| compound | symmetry | method | optical anisotropy Δn (589 nm) |
|---|---|---|---|
| CsKCdSe2 | I-4m2, #119 | ML-r2SCAN+rVV10 shifted to the HSE06 gap | 0.074 |
| ordered GeSe0.8S0.2 | Cmc2_1, #36 | ML-r2SCAN+rVV10 shifted to the HSE06 gap | 0.58 |
| N10H12CdO8 | C2/c | ML-r2SCAN+rVV10 shifted to the HSE06 gap | 0.28 |
| Rb2Mg3Br8 | C2/m, #12 | ML-r2SCAN+rVV10 shifted to the HSE06 gap | 0.0095 |
| SrMnGeO4 | Pnma | ML-r2SCAN+U shifted to the HSE06 gap | 0.031 |
| Ga4Bi2Se2O11 | Pbam, #55 | ML-r2SCAN+U shifted to the HSE06 gap | 0.058 |
| Sr5Ca5Sn2Br24 | P4/mnc, #128 | ML-r2SCAN+rVV10 shifted to the HSE06 gap | 0.0197 |
| PbCu2(SeO3)2N2 | Cmcm | ML-r2SCAN shifted to the HSE06 gap | 0.41 |